Output of a DFT surrogate for known or invented materials (not calculations):

ZrCu4Sn3 (P4/mmm) by ML-r2SCAN meta-GGA => total magnetic moment per atom 0.000 μ_B/atom
C4H6B2O (Fdd2) by ML-r²SCAN+rVV10 => cohesive energy of the solid 4.96 eV atom⁻¹
DyNi2Ge2 (I4/mmm, #139) by ML-r2SCAN meta-GGA => spectral width of the indefinite-permittivity range 0.000 eV
P63/mmc MoTe2(0001)/P4mm BaTiO3(110) interface by ML-r²SCAN+rVV10 with HSE06 band edges => conduction band offset (MoTe2 relative to BaTiO3) -0.18 eV
TaMn2Al5 (I4/mmm, #139) by ML-r2SCAN meta-GGA => wavelength of the reflectance dip 475 nm
Pnma Co2Si(101)/I41/a HfGeO4(001) junction by ML-r²SCAN+rVV10 => interface dipole potential step ΔV 0.43 eV
90.7HfO2-9.3Y2O3 glass (mol%) by ML-r²SCAN with HSE06's shift (remark: a learned potential made the glass; this method failed a lab check) => refractive index at 633 nm 2.075
ordered Na1.5Li0.5BeF4 (C2/m, #12) by ML-r²SCAN shifted to the HSE06 gap => absorption coefficient at 589 nm from direct transitions 0.0 per μm